ML-r2SCAN+rVV10 predicts that BaYAg2Bi2 (P-3m1) has a stiffness coefficient c$_{11}$ of 103 GPa.

ML-DFT (r2SCAN) gives Ir4 La1 Mg6 (No. 121) a stiffness coefficient c$_{11}$ of 153 GPa.

ML-DFT (r2SCAN) predicts that C1 Ir6 Ti2 (No. 225) has a stiffness coefficient c$_{11}$ of 528 GPa.

ML-DFT (r2SCAN) predicts that Ir1 Rh3 Sn4 Y2 (No. 115) has a stiffness coefficient c$_{11}$ of 154 GPa.